Surrogate-model predictions

YF3, interstitial Fe in the +2 charge state, orthorhombic
functional: estimated r2SCAN
activation energy for migration: 1.42 eV

quartz-type GeO2, H in interstitial configuration in the -1 charge state
functional: ML-estimated HSE06
migration energy: 0.56 eV

SiC [P63mc], interstitially diffusing In in the +1 charge state, 4H
functional: estimated HSE06
migration energy: 2.17 eV

bixbyite Sc2O3, vacancy-assisted Re on Sc sites (with V_Sc) [+1]
functional: estimated HSE06
diffusion barrier: 3.09 eV

CdTe [F-43m], interstitially diffusing Co in charge state +3, zinc-blende
functional: surrogate r2SCAN
energy barrier for diffusion (excluding formation): 0.92 eV

Si [Fd-3m], Pt_Si + V_Si complex in the +2 charge state, diamond-cubic
functional: ML-estimated r2SCAN
long-range migration barrier: 1.65 eV

bixbyite In2O3, diffusing Pd interstitials with charge +4
functional: ML-predicted r2SCAN
long-range migration barrier: 1.69 eV

Nb [Im-3m], B on the Nb site paired with a Nb vacancy, bcc
functional: ML-estimated r2SCAN
activation energy for migration: 1.2 eV

BeO [P63mc], Au_i in the +1 charge state, wurtzite
functional: surrogate r2SCAN
migration energy: 0.71 eV

C [Fd-3m], 0 state of C-site Ca with an adjacent C vacancy, diamond-cubic
functional: estimated r2SCAN
long-range migration barrier: 9.26 eV

La2O3 [P-3m1], Y migration by the interstitial mechanism, hexagonal, charge +1
functional: ML-predicted r2SCAN
migration barrier: 1.21 eV

Cu2O, La_int, q = +3, cuprite
functional: ML-HSE06
migration barrier: 0.84 eV

MgO, interstitial Ti atom [+1], rock-salt
functional: ML-predicted HSE06
rate-limiting migration barrier: 0.93 eV

WS2 [P63/mmc], Mo_int carrying total charge +1, bulk 2H
functional: estimated HSE06
migration barrier: 1.22 eV

Ni, Ru_Ni-V_Ni pair, fcc
functional: ML-r2SCAN
migration barrier: 1.44 eV

C54 TiSi2, O_i
functional: ML-estimated r2SCAN
rate-limiting migration barrier: 1.05 eV

Ge [Fd-3m], +2 state of Pd in interstitial configuration, diamond-cubic
functional: ML-r2SCAN
migration barrier: 0.47 eV

ZrN, S_Zr–V_Zr pair, rock-salt
functional: ML-r2SCAN
migration barrier: 3.17 eV

SiGe, P interstitial with charge +3, ordered zinc-blende
functional: ML-r2SCAN
kinetic barrier to long-range diffusion: 1.23 eV

GaN [P63mc], Mo migration by the vacancy mechanism, wurtzite, on Ga's site, paired with a vacancy of Ga, charge 0
functional: estimated r2SCAN
migration barrier: 2.86 eV

Ir [Fm-3m], Cr on the Ir site paired with a Ir vacancy, fcc
functional: ML-predicted r2SCAN
activation energy for migration: 2.34 eV

Al2O3 [R-3c], migration of interstitial tellurium, corundum, charge +6
functional: ML-r2SCAN
kinetic barrier to long-range diffusion: 4.85 eV

GaAs [F-43m], Br_As-V_As pair carrying total charge -1, zinc-blende
functional: surrogate r2SCAN
migration enthalpy: 2.79 eV

SiO2, P_O-V_O pair [-1], α-quartz
functional: ML-estimated r2SCAN
migration enthalpy: 4.73 eV